Surrogate-model predictions

ML-estimated HSE06 predicts that O at a site normally held by P and the B-on-In substitution on neighbouring sites in ZB InP (remark: shallow levels aren't counted) has a location of ε(+1/0) above the valence band edge of 1.22 eV. estimated HSE06 predicts that substitutional phosphorus on the aluminum sublattice beside a chlorine atom occupying an oxygen site in α-Al2O3 (remark: shallow levels aren't counted) has a transition level above valence band (+3/+1) of 4.22 eV. estimated HSE06 predicts that B on Si's site next to a vacancy of Si in α-quartz SiO2 (remark: shallow levels aren't counted) has a transition level for -4/-5 relative to the VBM of 6.28 eV. ML-predicted HSE06 predicts that the first-neighbour pair formed by the As-on-N substitution and the Hf-on-Si substitution in β-Si3N4 (remark: shallow levels aren't counted) has a -1/-2 level below the conduction band minimum of 1.17 eV. estimated HSE06 gives Cu on Ga's site next to interstitial Be in zinc-blende GaAs a complex binding energy with E_F at mid-gap of 1.89 eV. ML-HSE06 predicts that substitutional selenium on the oxygen sublattice next to a cobalt atom at an interstitial site in polar orthorhombic HfO2 has a stabilization energy of the pair in Se_O(0) + Co_i(0) → Se_O–Co_i(0) of 0.44 eV. estimated HSE06 predicts that substitutional Be on the Ga site and the N_i defect side by side in α-GaN (remark: shallow levels aren't counted) has a distance of the 0/-1 level below the conduction band of 0.55 eV. ML-estimated HSE06 gives Au on Si's site next to Re on Ge's site in zinc-blende SiGe (an ordered alloy) (remark: shallow levels aren't counted) a transition level above valence band (-1/-2) of 1.09 eV. estimated HSE06 predicts that the 1NN complex of Au occupying one Si site with substitutional P on the C site in 4H-SiC (remark: shallow levels aren't counted) has a transition level above valence band (0/-1) of 1.42 eV. ML-predicted HSE06 predicts that a Sn atom occupying a Zr site paired with a Be interstitial in monoclinic ZrO2 has a binding energy (positive if they attract) (between neutral defects) of 1.72 eV. ML-estimated HSE06 predicts that the C_i defect directly beside Si at a site normally held by B in bulk hexagonal BN has a binding energy for E_F pinned at the conduction band's bottom of 0.71 eV. estimated HSE06 gives Y on Ti moving with a neighbouring V_Ti carrying total charge -5 in TiO2 (anatase) an activation energy for migration of 2.34 eV. ML-predicted HSE06 gives the nearest-neighbour pair of a single Zn atom replacing La and an empty La lattice site in rhombohedral LaAlO3 (remark: shallow levels aren't counted) an energy of the 0/-1 transition above the valence band top of 0.58 eV. surrogate HSE06 gives I on O's site next to Sb on Y's site in cubic Y2O3 [Ia-3] a binding energy of the +1 complex of 0.86 eV. ML-predicted HSE06 gives a S_O substitution paired with a Ni interstitial in sinoite (Si2N2O) a binding energy for E_F pinned at mid-gap of 0.58 eV. estimated HSE06 gives the As monovacancy next to Na at a site normally held by Ga in CuAu-I ordered InGaAs2 [P-4m2] (an ordered alloy) (remark: shallow levels aren't counted) a distance of the +1/-1 level below the conduction band of 0.5 eV. ML-HSE06 gives Si on Hf's site next to interstitial Cu in Hf0.5Zr0.5O2 in hafnia's polar orthorhombic form, with Hf and Zr in alternate (001) planes (remark: shallow levels aren't counted) a +1/-1 level, VBM-referenced of 4.54 eV. ML-estimated r2SCAN predicts that migration of interstitial bromine in Ge [Fd-3m] (diamond-cubic, charge +3) has a migration enthalpy of 1.63 eV. ML-estimated r2SCAN gives S_Si bound to a nearest-neighbour Si vacancy in NiSi2 (fluorite-type) a migration enthalpy of 1.47 eV. estimated HSE06 predicts that Pd on Si's site next to interstitial O in c-Si (remark: shallow levels aren't counted) has a 0/-1 thermodynamic level (from VBM) of 0.94 eV. ML-HSE06 gives Cu on Hf's site next to Si on Hf's site in hafnon, HfSiO4 (remark: shallow levels aren't counted) a transition level above valence band (-4/-5) of 6.38 eV. ML-predicted HSE06 predicts that the Y_Al-Cr_i pair in w-AlN (remark: shallow levels aren't counted) has a transition level for 0/-1 relative to the VBM of 5.21 eV. ML-predicted HSE06 predicts that the Hf_Ga-Mg_Ga pair in zinc-blende GaP [F-43m] has a binding energy for all-neutral constituents of 2.62 eV. ML-estimated HSE06 predicts that B on C's site next to interstitial O in diamond (C) has an association energy for B_C(-1) + O_i(-2) → B_C–O_i(-3) of -1.49 eV. surrogate HSE06 predicts that interstitial iron diffusion in SnO2 [P42/mnm] (rutile, charge +3) has a hopping barrier for long-range diffusion of 0.52 eV. ML-HSE06 gives Cu on W's site next to Nb on W's site in 2H-WS2 a neutral complex dissociation energy of 0.26 eV. ML-HSE06 predicts that interstitial Mn next to interstitial Mo in bulk 2H-MoS2 (remark: shallow levels aren't counted) has an energy of the +3/+2 transition below the conduction band bottom of 1.17 eV. surrogate HSE06 gives Cl at a site normally held by F and the Ni_Ca substitutional defect side by side in fluorite CaF2 an energy lowering upon pairing, Cl_F(0) + Ni_Ca(-1) → Cl_F–Ni_Ca(-1) of 1.07 eV. estimated HSE06 predicts that the nearest-neighbour configuration of substitutional Ni on the Mg site and a vacancy left by a missing O atom in MgO [Fm-3m] (remark: shallow levels aren't counted) has a E(+3/+2) − E_VBM of 0.18 eV. ML-estimated HSE06 gives calcium replacing a scandium atom paired with manganese at a scandium site in C-type Sc2O3 a fixed-charge binding energy for Ca_Sc(-1) + Mn_Sc(-1) → Ca_Sc–Mn_Sc(-2) of -0.14 eV. surrogate r2SCAN gives vacancy-assisted K on Ru sites (with V_Ru) in Ru [P63/mmc] (hcp) a migration enthalpy of 2.56 eV. ML-estimated HSE06 gives a single Mn interstitial and the Ga_i defect on neighbouring sites in crystalline InGaZnO4, with Ga and Zn ordered in rows (remark: shallow levels aren't counted) a +4/+3 ionization level above the VBM of 1.59 eV.